Note: every value here is a machine-learned estimate of the named method's result; none was calculated or measured. Some random noise has been added.

In this work, the pair binding energy (energy of the isolated neutral defects minus that of the neutral pair) for the Br-on-N substitution and the C_Ga substitutional defect on neighbouring sites in wurtzite GaN at the surrogate HSE06 level is 2.27 eV.
What does surrogate HSE06 give for the total binding energy (neutral cluster relative to all its separate neutral parts, positive if bound) of the vacancy-dopant cluster B3V in germanium? about 0.4 eV.
Estimated segregation energy (minimum dopant energy over interface sites minus its energy within the semiconductor) for Sb substituting for Si at the junction of NiGe (MnP type) and Si(111) (remark: an idealized interface) (surrogate r2SCAN): -1.0 eV.
Going by surrogate HSE06, the binding energy (neutral pair relative to its separate neutral parts, positive if bound) for germanium with a substitutional Ag atom sitting right next to Cr at an interstitial site should be 1.8 eV.
For the Pd interstitial at the interface of GdSi2 (ThSi2 type) on Si(110) (remark: an idealized interface), surrogate r2SCAN gives the best-site segregation energy as -2.6 eV.
For the Mo_i defect in the interfacial region of ReSi/Si(111) (remark: an idealized interface), the segregation energy per dopant atom expected from surrogate r2SCAN is -2.0 eV.
[surrogate r2SCAN] The best-site segregation energy for an extra F atom between lattice sites placed at the YC2-on-Si(110) interface (remark: an idealized interface) is about -2.1 eV.
